Approximate values from a learned model for materials that may not exist.

With ML-r2SCAN+rVV10, we obtain for the hexagonal AlN(0001)A/rhombohedral Bi₂Te₂S(0001) interface a minimum atom–atom distance between film and substrate of 2.46 angstrom.
Calculations on Sr₂MgZrRu₂ [Pmm2, no. 25] with ML-r²SCAN yield an imaginary part of the interband dielectric function at 1.25 eV of 22.3.